# Output of a DFT surrogate for known or invented materials

Crystal  Symmetry  Method  Result
YAgAl6  R-3m  ML-r²SCAN  plasmonic quality −ε1/ε2 at 633 nm 0.22
Y2Mn3Cu  R-3m  ML-r²SCAN  log moment slope with log volume 0.60
Hf₉GaSb₃Ir  Pca2₁  ML-r²SCAN  width of hyperbolic range 0.000 eV
Al4Ga6Pt5Au10  P-3m1  ML-r²SCAN  reflectance (650 nm) 68.6 %